ML-r2SCAN gives ZnTcInAl3 (P6322) a predicted band gap of 0.00 eV.
ML-r2SCAN+rVV10 with HSE06 band edges predicts that R-3m RbHoO2(0001) on R3m ZrCl2(0001) (remark: 4f levels left out) has a valence offset (film less substrate) of 0.09 eV.